amorphous TeO₂-Ta₂O₅-Sc₂O₃ (20.7 mol% Ta₂O₅ and 12.7 mol% Sc₂O₃, balance TeO₂) by ML-r²SCAN (remark: a learned potential made the glass) → estimated band gap including tail states 2.88 eV